Calculated results with some random noise added

1. Al2O3, interstitial Si atom with charge +4, θ-phase: approximate r2SCAN (remark: In r2SCAN a form with the displaced host atom further from the guest, or the host further rearranged, lies up to 0.2 eV below the lowest compact form) activation energy for migration (along [0 1 0]) 1.08 eV
2. CdTe, Mn(i) with charge +2, zinc-blende, unpaired electrons: 5: approximate r2SCAN (remark: The lowest form's or the saddle's largest moves, in the smaller cell and then in HSE06, add up to over 0.8 Å, so HSE06's value is less sure) migration energy (in all three dimensions) 0.56 eV
3. bixbyite Sc2O3, Na_int carrying total charge +1: approximate HSE06 energy barrier for diffusion (excluding formation) (in all three dimensions) 1.57 eV
4. TiO2, vacancy-mediated Mg_Ti (V_Ti partner) in the -6 charge state, rutile: approximate HSE06 (remark: 1 of the search's elastic bands or relaxations gave no result, which could hide a lower path; The guest and the vacancy have formal charges of one sign, so they may repel, and be kept together only by the definition) hopping barrier for long-range diffusion (in all three dimensions) 1.61 eV
5. LaAlO3 in R-3c, +4 state of Sn interstitial, rhombohedral: approximate r2SCAN (remark: In r2SCAN a form with the displaced host atom further from the guest, or the host further rearranged, lies up to 0.5 eV below the lowest compact form) diffusion barrier (in all three dimensions) 2.94 eV
6. Si in Fd-3m, interstitial B diffusion, diamond-cubic, charge -1: approximate HSE06 long-range migration barrier (in all three dimensions) 0.58 eV
7. Ga2O3 in C2/m, Mg atom at an interstitial site, q = +2, β-phase: approximate r2SCAN migration barrier (along [0 1 0]) 0.59 eV
8. HfO2, interstitial Fe, q = +3, monoclinic, unpaired electrons: 3: approximate r2SCAN (remark: If the spin changes on the way, to 5 unpaired electrons, the barrier in r2SCAN could be as low as 3.09 eV; If the spin changes on the way, to 5 unpaired electrons, the barrier in HSE06 could be as low as 2.86 eV) kinetic barrier to long-range diffusion (in all three dimensions) 3.74 eV
9. BeO in P63mc, vacancy-mediated S_O (V_O partner) in the 0 charge state, wurtzite: approximate HSE06 (remark: At the highest saddle the closed shell isn't the lowest electronic state) migration enthalpy (within the (0 0 1) plane) 4.96 eV
10. tetragonal ZrO2, +3 state of N atom at an interstitial site: approximate r2SCAN (remark: The lowest form's or the saddle's largest moves, in the smaller cell and then in HSE06, add up to over 0.8 Å, so HSE06's value is less sure) activation energy for migration (in all three dimensions) 1.62 eV
11. orthorhombic Si2N2O, diffusing Zn interstitials [0]: approximate r2SCAN energy barrier for diffusion (excluding formation) (along [0 0 1]) 0.41 eV
12. 4H-SiC, As_Si–V_Si pair, q = +1: approximate r2SCAN (remark: The program warned of excitonic_instability at the lowest form or on the highest hop, so an electronic state may not be the lowest; At the highest saddle the closed shell isn't the lowest electronic state; If the spin changes on the way, to 2 unpaired electrons, the barrier in r2SCAN could be as low as 5.51 eV) rate-limiting migration barrier (at least along [1 2 0]) 6.41 eV
13. Cu2O, Cl(i)(-1), cuprite: approximate r2SCAN (remark: The lowest form's or the saddle's largest moves, in the smaller cell and then in HSE06, add up to over 0.8 Å, so HSE06's value is less sure) migration barrier (in all three dimensions) 0.25 eV
14. BAs in F-43m, +2 state of interstitial Ca atoms, zinc-blende: approximate HSE06 migration barrier (in all three dimensions) 2.27 eV
15. Y3Al5O12, interstitial Au atom with charge +1, garnet: approximate r2SCAN migration barrier (in all three dimensions) 1.26 eV
16. LiTaO3 in R3c, Mo migration by the interstitial mechanism, rhombohedral, charge +2, unpaired electrons: 2: approximate r2SCAN migration energy (in all three dimensions) 2.14 eV
17. Y2O3 in Ia-3, Fe on interstitial sites, q = 0, bixbyite, unpaired electrons: 2: approximate r2SCAN long-range migration barrier (in all three dimensions) 0.96 eV
18. Au in Fm-3m, He migration by the interstitial mechanism, fcc: approximate r2SCAN (remark: The final single points moved r2SCAN's barrier by -0.08 eV, so it depends on the k-points, or on which electronic state a run finds) kinetic barrier to long-range diffusion (in all three dimensions) 0.25 eV
19. MgO in Fm-3m, interstitial sodium diffusion, rock-salt, charge +1: approximate r2SCAN migration barrier (in all three dimensions) 0.47 eV
20. zinc monoxide (ZnO), interstitial vanadium diffusion, triply positive, unpaired electrons: 2: approximate HSE06 (remark: In r2SCAN a form with the displaced host atom further from the guest, or the host further rearranged, lies up to 0.3 eV below the lowest compact form) migration barrier for 3D diffusion 1.19 eV
21. Ni, Zn on the Ni site paired with a Ni vacancy, fcc: approximate r2SCAN migration barrier (in all three dimensions) 1.56 eV
22. Nb, Si(Nb) diffusing via V(Nb), bcc: approximate r2SCAN hopping barrier for long-range diffusion (in all three dimensions) 1.05 eV